Estimated by a model fitted to DFT

compound  method  remark  work of separation [J/m^2]
scandium tantalate (110) [P2/c] covered by MnIr(110) [P4/mmm]  ML-predicted r2SCAN+rVV10  this method failed a lab check: work of separation  1.42
ScPdSb(110) [F-43m] covered by barium orthotitanate (001) [P21/c]  ML-predicted r2SCAN+rVV10  -  1.09
C2/m TaSb2(001) on C2/c MgGeO3(110)  ML-predicted r2SCAN+rVV10  this method failed a lab check: work of separation  1.29
lithium zinc phosphide (110) [F-43m] covered by molybdenum(110) [Im-3m]  ML-predicted r2SCAN+rVV10  this method failed a lab check: work of separation  2.59
Ir3Ge7(100) [Im-3m] covered by YMg(100) [Pm-3m]  ML-predicted r2SCAN+rVV10  -  3.26
PdCu3(100) [Pm-3m] covered by Pt3Ge2(101) [Pnma]  ML-predicted r2SCAN+rVV10  -  2.84
gadolinium titanate (100) [Fd-3m] covered by gallium oxide (01-12) [R-3c]  ML-predicted r2SCAN+rVV10  -  1.53
Pm-3m LaSn3(110) on Pm-3m LaCd(111)  ML-predicted r2SCAN+rVV10  -  2.19